Properties predicted by machine learning for real and hypothetical materials (not first-principles results).

Pu₄Cu₇Si₈Ag (space group Pmn2₁)
functional: ML-r²SCAN
incompressibility: 109 GPa

RbSr₃Bi₄S₁₁ (space group R3̄m)
functional: ML-r²SCAN+rVV10
incompressibility: 41 GPa

YPd₃ (space group Pm3̄m)
functional: ML-GGA-PBEsol
incompressibility: 147 GPa

Pr₄PdHg (space group F4̄3m)
functional: ML-r²SCAN+rVV10
incompressibility: 55 GPa

KCePdSe₃ (space group P2₁/m)
functional: ML-r²SCAN+rVV10
incompressibility: 34 GPa

Zr₃₅FeB₇N₃₀ (space group Pmmm)
functional: ML-r²SCAN
incompressibility: 246 GPa

HgCr₂F₇ (space group Imma)
functional: ML-r²SCAN
incompressibility: 66 GPa

Mn2Ga2Se4S (space group P2/m)
functional: ML-r²SCAN+rVV10
incompressibility: 41 GPa

RhAl₂Ge (space group Cmcm)
functional: ML-LDA
incompressibility: 137 GPa

Ti₃CrNi₁₂H₄ (space group P4/mmm)
functional: ML-r²SCAN
incompressibility: 207 GPa

LuPt (space group P6₃/mmc)
functional: ML-r²SCAN
incompressibility: 120 GPa

Ta6CoPdPt2W5 (space group Cm)
functional: ML-r²SCAN
incompressibility: 260 GPa